# Approximate values from a learned model for known or invented materials (not calculations)

Compound; Functional; Remark; Conduction band discontinuity (barrier for electrons) [eV]
In0.6Ta0.4O1.9/1L MoTe2 heterojunction; ML-r2SCAN with hybrid band edges; "a learned potential made the glass; this method failed a lab check"; -0.1
Y2O3/InAs heterojunction; ML-r2SCAN with hybrid band edges; "a learned potential made the glass; this method failed a lab check"; 3.1
P2O5/Ge7Sn heterojunction; ML-r2SCAN with hybrid band edges; "a learned potential made the glass; this method failed a lab check"; 4.6
GeO2/1L MoS2 heterojunction; ML-r2SCAN with hybrid band edges; "a learned potential made the glass; this method failed a lab check"; 0.8
B0.7Sc0.3O1.29N0.14/4H-SiC heterojunction; ML-r2SCAN with hybrid band edges; "a learned potential made the glass; this method failed a lab check"; 2.1
Al0.6Lu0.4O1.5/InAs heterojunction; ML-r2SCAN with hybrid band edges; "a learned potential made the glass; this method failed a lab check"; 3.5
amorphous Al0.6Ti0.4O1.7 on InGaAs2; ML-r2SCAN with hybrid band edges; "a learned potential made the glass; this method failed a lab check"; 2.1
amorphous Y2Zr2O7 on Si; ML-r2SCAN with hybrid band edges; "a learned potential made the glass; this method failed a lab check"; 1.5
amorphous B1O1.09N0.27 on InAs; ML-r2SCAN with hybrid band edges; "a learned potential made the glass; this method failed a lab check"; 5.1
Nd2O3/1L MoS2 heterojunction; ML-r2SCAN with hybrid band edges; "a learned potential made the glass; this method failed a lab check; 4f levels left out"; 3.4
amorphous Sc2O3 on In2AsP; ML-r2SCAN with hybrid band edges; "a learned potential made the glass; this method failed a lab check"; 2.9
amorphous B0.9Ta0.1O1.6 on 4H-SiC; ML-r2SCAN with hybrid band edges; "a learned potential made the glass; this method failed a lab check"; 2.3
amorphous Al0.8P0.2O1.7 on monolayer WS2; ML-r2SCAN with hybrid band edges; "a learned potential made the glass; this method failed a lab check"; 2.1
amorphous Y0.5P0.5O1.45N0.36 on SiGe; ML-r2SCAN with hybrid band edges; "a learned potential made the glass; this method failed a lab check"; 2.9
Hf0.5Sn0.5O1.22N0.52/4H-SiC heterojunction; ML-r2SCAN with hybrid band edges; "a learned potential made the glass; this method failed a lab check"; -1.0
Be0.8Si0.2O0.87N0.22/GaN heterojunction; ML-r2SCAN with hybrid band edges; "a learned potential made the glass; this method failed a lab check"; 3.1